Output of a DFT surrogate for possibly hypothetical materials (not simulated directly)

- non-crystalline Ta$_{0.76}$Al$_{0.15}$Zr$_{0.09}$O$_{2.305}$: ML-r2SCAN+rVV10 (remark: a learned potential made the glass) dens. 6.9 g/cm3
- WCu5AgHg3 (P4mm): ML-DFT (r2SCAN) shear modulus μ 28 GPa
- cubic LaAlO$_3$(110) on InP(111)B: ML-r2SCAN+rVV10 with HSE06 band edges valence band lineup (LaAlO$_3$ measured from InP) -2.5 eV
- IrBiO$_3$ (P6$_3$22, No. 182), neutral O vacancy, O-rich: ML-DFT (r2SCAN) E$_{form}$ 2.7 eV
- SnZnBaS$_4$ (Fdd2, No. 43), Al atom occupying a Sn lattice site: ML-hybrid DFT (HSE06) (remark: further charges may be stable) (−1/0) thermodynamic transition level above the valence band edge 0.7 eV
- NaCoSnO4 (Pmc21), (010) surface: ML-r2SCAN+U ionisation energy 5.5 eV
- Ga$_2$CuO$_4$ (I4$_1$/amd, No. 141): ML-r2SCAN+U estimated bandgap energy 1.6 eV
- amorphous Y0.8Sr0.2O1.4 on 4H-SiC: ML-r2SCAN with hybrid band edges (remark: a learned potential made the glass; this method failed a lab check) conduction-band offset ΔE$_c$ (barrier for electrons) -0.2 eV
- CuRhCoTa (Pmmm, No. 47): ML-DFT (r2SCAN) estimated bandgap energy 0.0 eV
- film of Ga$_2$AsP(100) [zincblende (110)] on BaCO$_3$(100): ML-r2SCAN+rVV10 (remark: this method failed a lab check) work of separation 0.8 J/m^2
- Sn$_3$Pb$_7$Au$_3$Pt$_7$Zr$_6$Sc$_3$U (R3m, No. 160): ML-r2SCAN+rVV10 shear modulus μ 52 GPa
- junction between SrGeO$_3$ and KTa$_{0.5}$Nb$_{0.5}$O$_3$, (001) orientation, at the in-plane lattice constant of PbTiO$_3$: an ML model of a dielectric-dependent hybrid + spin-orbit coupling (remark: this method failed a lab check) valence band lineup (SrGeO$_3$ measured from KTa$_{0.5}$Nb$_{0.5}$O$_3$) 0.3 eV